Within ML-DFT-r2SCAN, ZnPdCo [Imma] is found to have a bulk modulus of 155 GPa.

Ti3Fe3Co [P21/m] was studied in ML-DFT-r2SCAN, where its bulk modulus equals 137 GPa.

the iron cobalt nickel silicide Fe3Co2NiSi2 [P42/mcm, No. 132] was studied in ML-DFT-r2SCAN, where its bulk modulus equals 211 GPa.

Within ML-DFT-r2SCAN, BiZnSmTb16P15 [Im-3m, No. 229] is found to have a bulk modulus of 88 GPa.